Approximate values from a learned model for possibly hypothetical materials (not first-principles results)

When Mo3CuGa [C2/m, No. 12] is calculated with ML-r2SCAN meta-GGA, the plasma frequency is 3.21 eV.
When Sr2Mg4Ga3Ag3S12 [P63/m, No. 176] (at 300 K) is calculated with ML-r2SCAN meta-GGA, the lattice thermal conductivity without isotope scattering is 0.83 W/(m·K).
When the (101) surface of Cr2IrB2 [Immm] is calculated with ML-r2SCAN meta-GGA, the work function φ is 4.46 eV.
We ran ML-r2SCAN+rVV10 on Fm-3m RbBr(110) on I41/a CaWO4(001) (remark: this method failed a lab check) and found that its ideal work of separation (W_sep) is 0.35 J/m2.
When GeIr2O5 [Cc, No. 9] is calculated with ML-r2SCAN meta-GGA, the formation enthalpy is -1.05 eV per atom.
We ran an ML model of a dielectric-dependent hybrid+SOC on KTa0.25Nb0.75O3/NaSbO3 on SrTiO3(001) (remark: this method failed a lab check) and found that its conduction band lineup (NaSbO3 measured from KTa0.25Nb0.75O3) is -0.44 eV.
We ran ML-r2SCAN+rVV10 on double-layer Y2Cl5 (remark: this method failed a lab check) and found that its work of adhesion (W_ad) is 0.204 J/m2.
We ran ML-r2SCAN+rVV10 on a-In-Si-O (cation ratio In:Si = 71:29) (remark: a learned potential made the glass) and found that its Young's modulus is 94 GPa.
When a-B-Si-Ge-O (cation ratio B:Si:Ge = 62:19:19) is calculated with ML-r2SCAN+rVV10 (remark: a learned potential made the glass), the mass density (ρ) is 2.32 g/cm3.
When InGeS3 [C2/m, No. 12] is calculated with ML-r2SCAN and r2SCAN+rVV10, the static dielectric constant κ is 13.5.
When SrMgCr(PO4)2 [P-1, No. 2] is calculated with ML-HSE06 hybrid DFT, the ion-clamped dielectric constant is 2.81.
When P21/c La2SiO5(010) on Pnma Sr2Ge(001) is calculated with ML-r2SCAN+rVV10 with HSE06 band edges, the valence band lineup (La2SiO5 measured from Sr2Ge) is -4.55 eV.
When a neutral missing O atom (Va_O) in strontium orthovanadate [R-3m, No. 166] (O-rich) is calculated with ML-r2SCAN meta-GGA, the defect formation energy is 5.48 eV.
When GaSb0.125As0.875/Ga0.8125Al0.1875As on InP(001) is calculated with ML-HSE06+SOC (remark: this method failed a lab check), the conduction band lineup (Al0.1875Ga0.8125As measured from GaAs0.875Sb0.125) is 0.18 eV.
When a-Lu-Y-Al-Si-O (cation ratio Lu:Y:Al:Si = 40:28:19:13) is calculated with ML-r2SCAN+rVV10 (remark: a learned potential made the glass), the formation energy is -3.59 eV per atom.
We ran ML-r2SCAN meta-GGA on Rh2Te3 [R-3c, No. 167] and found that its formation enthalpy is -0.42 eV per atom.
When CuMgO2 [Cmmm, No. 65] is calculated with ML-r2SCAN meta-GGA, the modulus of rigidity (G) is 77 GPa.
We ran ML-DD-RSH-CAM on S vacancy in LiBePS4 [I-4] (remark: further charges may be stable) and found that its (0/-) defect level above the top of the valence band is 3.81 eV.
When the interface between Rh(001) and LiGaO2(010) (β-NaFeO2 type) is calculated with ML-r2SCAN+rVV10 with HSE06 band edges, the electron Schottky barrier is 1.86 eV.
When As and Ga on each other's sites in ZnGaAsS [R3m, No. 160] (charge: 0) is calculated with ML-r2SCAN+rVV10, the formation energy of a close antisite pair is 2.66 eV.
When amorphous Ba86Ta14 oxide is calculated with ML-r2SCAN+rVV10 (remark: a learned potential made the glass), the mass density (ρ) is 5.84 g/cm3.
When MgC2Sb [Pmmn, No. 59] is calculated with ML-r2SCAN meta-GGA, the formation enthalpy is 0.00 eV per atom.
We ran ML-r2SCAN+rVV10 on fcc Cu(110)/rhombohedral GeTe(11-20) (remark: this method failed a lab check) and found that its ideal work of separation (W_sep) is 1.81 J/m2.
When amorphous Sb76Ta16Al8 oxynitride with 20% N is calculated with ML-r2SCAN meta-GGA (remark: a learned potential made the glass), the predicted E_g including tail states is 2.33 eV.